Machine-learning estimates, not calculations

ML-predicted r²SCAN+rVV10 run on tetragonal NbP(101) on a monoclinic TaAs₂(20-1) substrate finished: separation work = 2.1 J m⁻²
ML-predicted r²SCAN+rVV10 run on P4/mmm TiAl(001) on I4/mmm Pa(101) finished: separation work = 3.6 J m⁻²
ML-predicted r²SCAN+rVV10 run on CuAu(101) on CaF2(110) (fluorite structure) (remark: this method failed a lab check: a work of adhesion's change between two substrates) finished: ideal work of separation (W_sep) = 0.5 J m⁻²
ML-predicted r²SCAN+rVV10 run on Fm-3m YP(100) on P-62m TaN(11-20) finished: separation work = 1.2 J m⁻²
ML-predicted r²SCAN+rVV10 run on trigonal CaI₂(0001) on a cubic AlSb(111)A substrate finished: separation work = 0.2 J m⁻²
ML-predicted r²SCAN+rVV10 run on hexagonal GaN(11-20) on a tetragonal SrWO₄(001) substrate finished: separation work = 1.5 J m⁻²
ML-predicted r²SCAN+rVV10 run on Fm-3m Al(100) on I4/mmm Pt2Si(101) finished: separation work = 2.9 J m⁻²
ML-predicted r²SCAN+rVV10 run on C2/m CoGe(001) on I41/amd YSi2(103) finished: separation work = 3.2 J m⁻²
ML-predicted r²SCAN+rVV10 run on orthorhombic Pd₃S(001) on a rock-salt LiF(100) substrate (remark: this method failed a lab check: work of separation) finished: separation work = 0.4 J m⁻²
ML-predicted r²SCAN+rVV10 run on fcc Rh(100) on an orthorhombic YF₃(010) substrate (remark: this method failed a lab check: work of separation) finished: separation work = 0.5 J m⁻²
ML-predicted r²SCAN+rVV10 run on hexagonal Cd(0001) on an orthorhombic HfTe₅(010) substrate finished: separation work = 0.4 J m⁻²
ML-predicted r²SCAN+rVV10 run on Cmcm ScSi(010) on C2/m CoGe(001) finished: separation work = 3.8 J m⁻²
ML-predicted r²SCAN+rVV10 run on bcc Nb(110) on a tetragonal FeNi(001) substrate finished: separation work = 4.3 J m⁻²
ML-predicted r²SCAN+rVV10 run on Pm-3n Mo3Ge(100) on I4/mmm NbGa3(101) finished: separation work = 3.6 J m⁻²
ML-predicted r²SCAN+rVV10 run on cubic YSe(100) on an α-Al(111) substrate finished: separation work = 1.2 J m⁻²
ML-predicted r²SCAN+rVV10 run on P63/mmc NbSe2(0001) on Im-3m Li(110) finished: separation work = 2.2 J m⁻²
ML-predicted r²SCAN+rVV10 run on cubic Nb₃Pt(100) on a cubic ZrN(100) substrate finished: separation work = 3.1 J m⁻²
ML-predicted r²SCAN+rVV10 run on cubic Ca(111) on a cubic AlP(111)B substrate (remark: this method failed a lab check: work of separation) finished: separation work = 2.2 J m⁻²
ML-predicted r²SCAN+rVV10 run on orthorhombic Cu₂GeTe₃(101) on a cubic ZnS(111)B substrate (remark: this method failed a lab check: work of separation) finished: separation work = 0.8 J m⁻²
ML-predicted r²SCAN+rVV10 run on P63/mmc Ru(10-10) on I4/mmm Pa(110) finished: separation work = 5.9 J m⁻²
ML-predicted r²SCAN+rVV10 run on tetragonal Mo₃B₂(110) on a hexagonal MoS₂(0001) substrate (remark: this method failed a lab check: work of separation) finished: separation work = 1.7 J m⁻²
ML-predicted r²SCAN+rVV10 run on fluorite-type NiSi₂(110) on an antiperovskite K₃OI(110) substrate (remark: this method failed a lab check: work of separation) finished: separation work = 0.5 J m⁻²
ML-predicted r²SCAN+rVV10 run on P63/mmc C(0001) on P-4m2 AlInAs2(112) [zincblende (110)] (remark: this method failed a lab check: work of separation) finished: separation work = 0.3 J m⁻²
ML-predicted r²SCAN+rVV10 run on P63/mmc MnAs(10-10) on I4/mmm In(110) finished: separation work = 1.2 J m⁻²